A fitted model's guesses (not simulated directly):

According to ML-r2SCAN, the (110) InSbO4 surface (space group I41md) (from the bulk band edges) has an ionization potential (IP) of 7.94 eV.
At the ML-r²SCAN+U level, the (310) TlScF4 surface (space group C2/c) (from the bulk band edges) shows an ionization potential (IP) of 6.99 eV.
At the ML-r²SCAN+U level, the (010) surface of BaMnP2O7 (space group P21/c) (from the bulk band edges) shows an ionization potential (IP) of 5.54 eV.
According to ML-HSE06, the (100) Ra3Gd4Al8GeO23 surface (space group P-1) (from the bulk band edges) has an ionization potential (IP) of 6.40 eV.